Estimates for ideal, clean interfaces

ML-estimated r2SCAN+rVV10 predicts that the hafnium diboride (0001)/Ti₂GaN(0001) interface has a work of separation of 8.79 J m⁻².
ML-estimated r2SCAN+rVV10 predicts that the Cu₂HgSiTe₄(110)/barium bismuthate (111) interface has a work of separation of 0.71 J m⁻².
ML-estimated r2SCAN+rVV10 gives the LuMg(100)/zirconium monosulfide (001) interface a work of separation of 1.9 J m⁻².
ML-estimated r2SCAN+rVV10 gives P213 PdGa(100) on Immm V3B4(001) a work of separation of 3.48 J m⁻².
ML-estimated r2SCAN+rVV10 predicts that the Ru₇B₃(112̄0)/Ti₂AlC(0001) interface has a work of separation of 5.41 J m⁻².
ML-estimated r2SCAN+rVV10 gives the niobium(100)/HfRu(111) interface a work of separation of 4.7 J m⁻².
ML-estimated r2SCAN+rVV10 gives the Mo₃Ge(100)/sodium iodide (110) interface (remark: this method failed a lab check: work of separation) a work of separation of 0.73 J m⁻².
ML-estimated r2SCAN+rVV10 gives the lead zirconate (001)/orthorhombic barium titanate (100) interface a work of separation of 2.5 J m⁻².
ML-estimated r2SCAN+rVV10 predicts that the aluminum diboride (0001)/dititanium carbide (111) interface has a work of separation of 7.07 J m⁻².
ML-estimated r2SCAN+rVV10 predicts that the TiP₂S₆(100)/barium oxide (100) interface has a work of separation of 0.32 J m⁻².
ML-estimated r2SCAN+rVV10 predicts that the lanthanum monoselenide (100)/vanadium nitride (100) interface has a work of separation of 1.4 J m⁻².
ML-estimated r2SCAN+rVV10 gives the indium monotelluride (100)/CdZnTe₂(112) [zincblende (110)] interface (remark: this method failed a lab check: work of separation) a work of separation of 0.34 J m⁻².
ML-estimated r2SCAN+rVV10 predicts that the tantalum diboride (101̄1)/indium(001) interface has a work of separation of 1.59 J m⁻².
ML-estimated r2SCAN+rVV10 predicts that the Nb₃Au(110)/lanthanum monoselenide (100) interface has a work of separation of 2.02 J m⁻².
ML-estimated r2SCAN+rVV10 gives I41/amd TiO2(112) on Ibam SiS2(010) a work of separation of 0.26 J m⁻².
ML-estimated r2SCAN+rVV10 predicts that the Nb₃Au(100)/titanium monosilicide (110) interface has a work of separation of 3.79 J m⁻².
ML-estimated r2SCAN+rVV10 gives the ditungsten boride (101)/palladium(111) interface a work of separation of 4.89 J m⁻².
ML-estimated r2SCAN+rVV10 predicts that Pm-3m FeNi3(111) on P63/mmc NiSb(0001) has a work of separation of 3.51 J m⁻².
ML-estimated r2SCAN+rVV10 predicts that the potassium bismuthide (0001)/rhombohedral lanthanum aluminate (0001) interface has a work of separation of 0.79 J m⁻².
ML-estimated r2SCAN+rVV10 gives the PtCoO₂(011̄2)/zinc cyanamide (110) interface (remark: this method failed a lab check: work of separation) a work of separation of 1.24 J m⁻².
ML-estimated r2SCAN+rVV10 gives the actinium oxide (011̄1)/thulium oxyiodide (001) interface a work of separation of 0.78 J m⁻².
ML-estimated r2SCAN+rVV10 gives the interface between rhodium(001) and γ-LiAlO2-structured lithium aluminate (100) (remark: this method failed a lab check: a work of adhesion's change between two substrates) a work of separation of 0.94 J m⁻².
ML-estimated r2SCAN+rVV10 gives P-3m1 TiTe2(0001) on P4mm PbTiO3(210) (remark: this method failed a lab check: work of separation) a work of separation of 0.33 J m⁻².
ML-estimated r2SCAN+rVV10 gives the TiRe(100)/hexagonal cadmium sulfide (101̄0) interface (remark: this method failed a lab check: work of separation) a work of separation of 2.16 J m⁻².
ML-estimated r2SCAN+rVV10 predicts that the aluminum niobate (110)/zinc telluride (110) interface has a work of separation of 0.47 J m⁻².
ML-estimated r2SCAN+rVV10 predicts that the tantalum diarsenide (101̄)/sodium oxide (111) interface (remark: this method failed a lab check: work of separation) has a work of separation of 0.44 J m⁻².
ML-estimated r2SCAN+rVV10 predicts that the interface between platinum(111) and Li-terminated γ-LiAlO2-structured lithium aluminate (101) (remark: this method failed a lab check: a work of adhesion's change between two substrates) has a work of separation of 0.82 J m⁻².
ML-estimated r2SCAN+rVV10 predicts that P6/mmm YB2(10-11) on Pm-3m HoHg(100) has a work of separation of 2.53 J m⁻².
ML-estimated r2SCAN+rVV10 predicts that the tetragonal zirconia(001)/zinc diphosphide (001) interface has a work of separation of 0.76 J m⁻².
ML-estimated r2SCAN+rVV10 gives the PdHg(110)/molybdenum(100) interface a work of separation of 3.15 J m⁻².
ML-estimated r2SCAN+rVV10 predicts that the Ba₃SnO(110)/NdRhO₃(100) interface (remark: this method failed a lab check: work of separation) has a work of separation of 1.99 J m⁻².
ML-estimated r2SCAN+rVV10 predicts that the scandium trialuminide (110)/FeNi(100) interface has a work of separation of 3.62 J m⁻².